# A fitted model's guesses

Formula & Space group & Case & Functional & Remark & (+1/0) charge transition level above the VBM [eV] \\
\hline
Ca3Ge2P4 & P21/c & N on P's site & ML-HSE06 & further charges may be stable & 0.0 \\
La3Mo4O16F & P-1 & interstitial H & ML-r2SCAN with HSE06 band edges & further charges may be stable & 3.8 \\
orthorhombic CuErS2 & #62 & substitutional Mg impurity at the Cu site (Mg_Cu) & ML-HSE06 & further charges may be stable; 4f levels left out & 2.6 \\
hexagonal InP & #186 & substitutional Sn impurity at the In site (Sn_In) & ML-r2SCAN+rVV10 with HSE06 band edges & further charges may be stable & 1.5 \\
tetragonal ordered Ge0.5Si0.5O2 & #141 & Si-on-Ge antisite defect (Si_Ge) & ML-r2SCAN & further charges may be stable & 0.8 \\
rhombohedral MgCO3 & #167 & substitutional Pt impurity at the Mg site (Pt_Mg) & ML-r2SCAN with HSE06 band edges & further charges may be stable & 2.8 \\
monoclinic PtZnLa2O6 & #14 & substitutional Cr impurity at the Zn site (Cr_Zn) & ML-r2SCAN with HSE06 band edges & further charges may be stable & 2.3 \\
trigonal Sn2TeO6 & #150 & O interstitial (O_i) & ML-r2SCAN with HSE06 band edges & further charges may be stable & 0.7 \\
orthorhombic Sb2PS10 & #18 & substitutional Cl impurity at the S site (Cl_S) & ML-r2SCAN+rVV10 with HSE06 band edges & further charges may be stable & 1.2 \\
trigonal Be3Sb2 & #164 & Sb vacancy (V_Sb) & ML-DD-RSH-CAM & further charges may be stable & 0.4 \\
monoclinic Y4C7 & #14 & substitutional P impurity at the C site (P_C) & ML-r2SCAN with HSE06 band edges & further charges may be stable & 0.7 \\
monoclinic ZnCu2GeSe2S2 & #5 & substitutional Sb impurity at the Ge site (Sb_Ge) & ML-r2SCAN with HSE06 band edges & further charges may be stable & 0.7 \\
monoclinic Nb2NiO6 & #14 & Ni interstitial (Ni_i) & ML-HSE06 & further charges may be stable & 3.5 \\
B4N & R-3m & Si on N's site & ML-r2SCAN with HSE06 band edges & further charges may be stable & 1.3 \\
monoclinic ordered In0.25Ga0.75N & #8 & substitutional Cr impurity at the Ga site (Cr_Ga) & ML-r2SCAN with HSE06 band edges & further charges may be stable & 1.8 \\
rhombohedral Y2C3N6 & #167 & substitutional Hf impurity at the Y site (Hf_Y) & ML-r2SCAN with HSE06 band edges & further charges may be stable & 4.2 \\
SnS3 & P-421m & N on S's site & ML-HSE06 & further charges may be stable & 0.4 \\
orthorhombic ScGaO3 & #33 & O vacancy (V_O) & ML-DD-RSH-CAM & further charges may be stable & 5.2 \\
monoclinic H28C29Br6N6 & #15 & H vacancy (V_H) & ML-HSE06 & further charges may be stable & 1.1 \\
monoclinic Zn2Li3SbO6 & #12 & substitutional Al impurity at the Zn site (Al_Zn) & ML-r2SCAN with HSE06 band edges & further charges may be stable & 4.3 \\
tetragonal VLuO4 & #88 & substitutional F impurity at the O site (F_O) & ML-HSE06 & further charges may be stable & 2.4 \\
orthorhombic SnSrO3 & #62 & substitutional Cl impurity at the O site (Cl_O) & ML-HSE06 & further charges may be stable & 3.6 \\
Be12GaB2P3S12 & P-1 & Be on S's site & ML-r2SCAN+rVV10 with HSE06 band edges & further charges may be stable & 1.8 \\
hexagonal Hf3YN5 & #194 & substitutional Pu impurity at the Y site (Pu_Y) & ML-r2SCAN with HSE06 band edges & further charges may be stable & 0.8 \\